Machine-learning estimates, not calculations

Formula & Method & Remark & Work of separation [J/m²] \\
\hline
Im-3m Fe(110) on P63/mmc Nb4AlC3(0001) & ML-predicted r2SCAN+rVV10 & - & 4.88 \\
cubic VN(100) grown on L21 Co$_2$FeAl(110) & ML-predicted r2SCAN+rVV10 & - & 2.54 \\
hexagonal C(0001) grown on enargite Cu$_3$AsS$_4$(010) & ML-predicted r2SCAN+rVV10 & this method failed a lab check: work of separation & 0.27 \\
Pmn21 Cu2CdGeS4(110) on P42/mmc PtS(110) & ML-predicted r2SCAN+rVV10 & - & 0.93 \\
body-centered tetragonal In(110) grown on tetragonal TiAl$_3$(112) & ML-predicted r2SCAN+rVV10 & - & 1.63 \\
tetragonal PtS(101) grown on tetragonal BaS$_3$(100) & ML-predicted r2SCAN+rVV10 & - & 1.49 \\
cubic TaC(100) grown on hexagonal Co(10$\bar{1}$1) & ML-predicted r2SCAN+rVV10 & - & 3.1 \\
rhombohedral KYS$_2$(0001) grown on tetragonal YPO$_4$(100) & ML-predicted r2SCAN+rVV10 & - & 0.26 \\
cubic Ni$_3$Ge(111) grown on rhombohedral ZnSnF$_6$(01$\bar{1}$2) & ML-predicted r2SCAN+rVV10 & this method failed a lab check: work of separation & 0.43 \\
cubic CdTe(111)B grown on TiSi2-type RuAl$_2$(001) & ML-predicted r2SCAN+rVV10 & - & 1.14 \\
orthorhombic Pd$_3$Te$_2$(010) grown on tetragonal SrMoO$_4$(001) & ML-predicted r2SCAN+rVV10 & this method failed a lab check: work of separation & 0.68 \\
hexagonal Ti$_2$InN(0001) grown on rutile RuO$_2$(101) & ML-predicted r2SCAN+rVV10 & - & 5.88 \\
orthorhombic YSi(001) grown on bcc Ta(110) & ML-predicted r2SCAN+rVV10 & - & 3.09 \\
orthorhombic Cu$_2$SnTe$_3$(010) grown on fluorite-type NiSi$_2$(110) & ML-predicted r2SCAN+rVV10 & - & 0.86 \\
CrB-type NiB(010) grown on cubic Ir(100) & ML-predicted r2SCAN+rVV10 & - & 4.37 \\
B20 PdGa(100) grown on rhombohedral SrZrN$_2$(10$\bar{1}$4) & ML-predicted r2SCAN+rVV10 & this method failed a lab check: work of separation & 1.55 \\
F-43m AlP(110) on P-3m1 CaI2(0001) & ML-predicted r2SCAN+rVV10 & - & 0.19 \\
Fd-3m ScNi2(111) on Fm-3m Pt(110) & ML-predicted r2SCAN+rVV10 & - & 5.55 \\
Cmcm CaAg(001) on C2/m Pt3Si(10-1) & ML-predicted r2SCAN+rVV10 & - & 2.69 \\
bcc Cr(100) grown on orthorhombic PbZrO$_3$(001) & ML-predicted r2SCAN+rVV10 & this method failed a lab check: work of separation & 2.03 \\
film of Au(001) on NbO(110) & ML-predicted r2SCAN+rVV10 & this method has passed no lab check, and failed one on pairs that react & 2.6 \\
rhombohedral Ni$_3$S$_2$(10$\bar{1}$1) grown on hexagonal SrP(10$\bar{1}$0) & ML-predicted r2SCAN+rVV10 & this method failed a lab check: work of separation & 1.46 \\
cubic CsAu(100) grown on hexagonal AgCoO$_2$(10$\bar{1}$0) & ML-predicted r2SCAN+rVV10 & - & 0.83 \\
hexagonal Pm(0001) grown on cubic TiRu(111) & ML-predicted r2SCAN+rVV10 & - & 3.58 \\
fcc Ag(100) grown on anti-ThCr2Si2-type Gd$_2$BiO$_2$(103) & ML-predicted r2SCAN+rVV10 & - & 1.19 \\
perovskite KMgH$_3$(110) grown on rhombohedral RbLaO$_2$(10$\bar{1}$4) & ML-predicted r2SCAN+rVV10 & - & 0.4 \\
trigonal BaZnO$_2$(0001) grown on cubic CdS(110) & ML-predicted r2SCAN+rVV10 & - & 0.85 \\
C15 ScNi$_2$(100) grown on rhombohedral Al$_2$O$_3$(11$\bar{2}$3) & ML-predicted r2SCAN+rVV10 & this method failed a lab check: work of separation & 2.7 \\
chalcopyrite ZnSnSb$_2$(100) grown on rock-salt NaI(100) & ML-predicted r2SCAN+rVV10 & - & 0.22 \\
hexagonal Sr(0001) grown on rhombohedral Bi$_2$Te$_2$Se(0001) & ML-predicted r2SCAN+rVV10 & this method failed a lab check: work of separation & 1.32 \\
hcp Er(10$\bar{1}$0) grown on orthorhombic ZrPtGe(001) & ML-predicted r2SCAN+rVV10 & - & 3.55 \\
D022 NbGa$_3$(112) grown on trigonal MgO$_2$H$_2$(0001) & ML-predicted r2SCAN+rVV10 & this method failed a lab check: work of separation & 0.35 \\